Approximate values: calculated results with some random noise added.

The approximate DFT-r2SCAN prediction for the upper bound on the migration barrier (in all three dimensions) of As migration by the interstitial mechanism in WSe2 (P63/mmc, bulk 2H, charge 0, unpaired electrons: 1) is about 2.6 eV.
If approximate DFT-r2SCAN is used for carbon occupying Ge or Si lattice sites at the interface of germanium on (110)-oriented silicon (1.59 × 10¹⁴ atoms per square centimeter), the resulting segregation energy (from the interior of Si) is -0.1 eV.
In the approximate r2SCAN+rVV10 with HSE06 band edges description of a tetragonal CdZnTe2 (001) [zincblende (100)]/monoclinic Li3TaO4 (001) heterostructure, the valence offset (film less substrate) is 3.39 eV.
[approximate DFT-r2SCAN] The migration barrier (in all three dimensions) for diffusion of the S_Si-V_Si complex in 3C-SiC (net charge 0, unpaired electrons: 2) is about 4.34 eV.
Approximate DFT-r2SCAN | Si replacing Al, Ga or In at the interface of In0.5Al0.5P grown on (001) In0.5Ga0.5P (1.55 × 10¹⁴ atoms per square centimeter) | partition energy (inside In0.5Al0.5P less inside In0.5Ga0.5P) | about 0.3 eV
With exchange and correlation described by approximate DFT-r2SCAN, the segregation energy (from the interior of Si) for Li as an interstitial at the interface of Si0.5Ge0.5 on Si(001) (1.69×10¹⁴ per cm²) (remark: the alloy is an ordered stand-in) is 0.0 eV.
The metastable transition level below conduction band (-1/-2) that approximate DFT-HSE06 assigns to the (La_Hf + Sc_Hf) complex in m-HfO2 is about 5.4 eV.
With exchange and correlation described by approximate HSE06 + spin-orbit coupling, the shift of the electron barrier for the B-for-Si substitution in layer 4 of a-Ti0.33(Si,Ge)0.67/Si0.5Ge0.5 interface sample 4 (site 2, NN: 3 Ge + 1 Si) is about 0.58 eV.
Note on the (N_As + Sn_Ga) complex in cubic GaAs: lowest energy found relative to the nearest pair (charge +1, 4.7 Å apart) with approximate DFT-r2SCAN is 0.08 eV.
For an orthorhombic antiperovskite Sr3SiO (100)/orthorhombic BaTiO3 (010) heterostructure, the approximate r2SCAN+rVV10 with HSE06 band edges valence offset (film less substrate) is about 3.43 eV.
In the approximate DFT-r2SCAN description of Si migration by the vacancy mechanism in W (Im-3m, bcc, on W's site, paired with a vacancy of W), the solute-vacancy binding energy (positive if they attract) is 0.34 eV.
For the valence offset (film less substrate) of a cubic GaAs (111)B/orthorhombic RuGa2 (001) heterostructure, approximate r2SCAN+rVV10 with HSE06 band edges yields -0.60 eV.
Density functional theory with approximate DFT-r2SCAN puts the segregation energy (from the interior of Si0.5Ge0.5) for Ga substituting for Ge or Si at the Si0.5Ge0.5/Si(110) heterointerface (1.19 × 10¹⁴ atoms per square centimeter) (remark: the alloy is an ordered stand-in) at about 0.04 eV.
Question: For Se_Si at the a-Pt0.50Si0.50/Si contact (plane 1, site 1, 4 Si neighbours, sample 1), what is the shift of the electron barrier in approximate HSE06 + spin-orbit coupling? Answer: about -0.6 eV.
With approximate DFT-r2SCAN, the migration barrier (within the (0 0 1) plane) for C diffusing interstitially in hexagonal La2O3 (doubly negative) is about 1.9 eV.
The predicted hole barrier for Fe3Ni on amorphous Al2O3 (remark: a learned potential made the glass; doubtful), using approximate r2SCAN with HSE06 band edges, is about 4.0 eV.
For Mo0.5W0.5S2 on ZrS2 (remark: this method failed a lab check: barrier for holes), the approximate r2SCAN+rVV10 with HSE06 band edges hole barrier from the lower sheet into the upper is -1.10 eV.
For the Hg0.3125Cd0.25Mg0.4375S/Hg0.375Mg0.625S0.875Se0.125 heterojunction, strained to Cd0.4375Mg0.5625S (001), approximate HSE06 + spin-orbit coupling gives the hole barrier from the first layer into the second as about -0.08 eV.
